Machine-learning estimates for known or invented materials (not calculations)

ML-r2SCANh predicts that AgCa4Sb2P (space group P-1) (remark: without LO-TO splitting) has an ω_max(Γ) of 277 cm-1.
ML-r2SCAN gives Ga2InPd2 (space group P63/mmc) (remark: without LO-TO splitting) an ω_max(Γ) of 212 cm-1.
ML-r2SCAN gives Pd20Cr2La (space group Fd-3m) (remark: without LO-TO splitting) an ω_max(Γ) of 241 cm-1.
ML-r2SCAN gives BiYRa2O6 (space group Fm-3m) (remark: without LO-TO splitting) an ω_max(Γ) of 687 cm-1.
ML-r2SCAN predicts that SnMnBeS4 (space group Imm2) (remark: without LO-TO splitting) has an ω_max(Γ) of 510 cm-1.
ML-r2SCAN predicts that LaC2IO6 (space group C2/c) (remark: without LO-TO splitting) has an ω_max(Γ) of 1565 cm-1.
ML-r2SCANh gives Ce4PdO9 (space group Fmmm) (remark: without LO-TO splitting) an ω_max(Γ) of 637 cm-1.
ML-r2SCAN+U predicts that WSi2O6 (space group C2/c) (remark: without LO-TO splitting) has an ω_max(Γ) of 1133 cm-1.
ML-r2SCAN predicts that Mg3V3Cr2Te5W4O42 (space group P-31c) (remark: without LO-TO splitting) has an ω_max(Γ) of 954 cm-1.
ML-r2SCAN predicts that SnAg2Al4Mg3O12 (space group Cm) (remark: without LO-TO splitting) has an ω_max(Γ) of 772 cm-1.
ML-r2SCAN+U predicts that CsBiS2O8 (space group R-3) (remark: without LO-TO splitting) has an ω_max(Γ) of 1231 cm-1.
ML-r2SCAN+U gives PbTi6Sr2O15 (space group C2/c) (remark: without LO-TO splitting) an ω_max(Γ) of 870 cm-1.
ML-r2SCAN gives MgPbO4 (space group P-1) (remark: without LO-TO splitting) an ω_max(Γ) of 843 cm-1.
ML-r2SCAN predicts that MoGd6O12 (space group R-3) (remark: without LO-TO splitting) has an ω_max(Γ) of 755 cm-1.
ML-r2SCAN predicts that Ce3P4 (space group I-43d) (remark: without LO-TO splitting) has an ω_max(Γ) of 295 cm-1.
ML-r2SCAN predicts that Fe5MnZr6 (space group Immm) (remark: without LO-TO splitting) has an ω_max(Γ) of 246 cm-1.
ML-r2SCAN predicts that C10H12N4O3 (space group P21) (remark: without LO-TO splitting) has an ω_max(Γ) of 3289 cm-1.
ML-r2SCAN gives Sc2CaO4 (space group I41/a) (remark: without LO-TO splitting) an ω_max(Γ) of 639 cm-1.
ML-r2SCAN gives GaP2O2N3 (space group Pbam) (remark: without LO-TO splitting) an ω_max(Γ) of 1222 cm-1.
ML-r2SCAN+U+rVV10 predicts that Ca3ZnBr10 (space group P1) (remark: without LO-TO splitting) has an ω_max(Γ) of 255 cm-1.
ML-r2SCAN gives SnIn2Cd2Zn2Se8 (space group P212121) (remark: without LO-TO splitting) an ω_max(Γ) of 227 cm-1.
ML-r2SCAN+U+rVV10 gives MoK2Br6 (space group I4/m) (remark: without LO-TO splitting) an ω_max(Γ) of 237 cm-1.
ML-r2SCAN predicts that K2Se2O7 (space group P-1) (remark: without LO-TO splitting) has an ω_max(Γ) of 961 cm-1.
ML-r2SCAN predicts that NbAsO4 (space group Pna21) (remark: without LO-TO splitting) has an ω_max(Γ) of 951 cm-1.
ML-r2SCAN+U gives TiV2O7 (space group C2/c) (remark: without LO-TO splitting) an ω_max(Γ) of 1020 cm-1.
ML-r2SCAN+rVV10 gives Li5I4Br (space group P3m1) (remark: without LO-TO splitting) an ω_max(Γ) of 382 cm-1.
ML-HSE06 gives Li2O (space group I41/amd) (remark: without LO-TO splitting) an ω_max(Γ) of 658 cm-1.
ML-r2SCAN predicts that MoLuO4F (space group P-1) (remark: without LO-TO splitting) has an ω_max(Γ) of 979 cm-1.
ML-r2SCAN gives HfY4O8 (space group P4/n) (remark: without LO-TO splitting) an ω_max(Γ) of 708 cm-1.
ML-r2SCAN gives AgSi2EuO6 (space group C2/c) (remark: without LO-TO splitting) an ω_max(Γ) of 1044 cm-1.
ML-r2SCAN gives Na2TiSi4O11·2H2O (space group P4212) (remark: without LO-TO splitting) an ω_max(Γ) of 3668 cm-1.
ML-r2SCAN predicts that Sr2Ag2NiO2S2 (space group I4/mmm) (remark: without LO-TO splitting) has an ω_max(Γ) of 482 cm-1.